Estimates, from a fitted model

For each compound: ML-estimated elastic constant C11 [GPa]; ML-estimated formation enthalpy [eV atom⁻¹]; ML-estimated bulk modulus [GPa]; ML-estimated highest zone-centre phonon frequency [cm⁻¹]; ML-estimated thermal conductivity [W/(m K)]
Ba6Lu2Mo3O18, 210 -3.01 113 849 1.84
MnAlNi, 180 -0.40 103 346 25.9
Ti0.83Ni1.17, 210 -0.38 159 309 7.8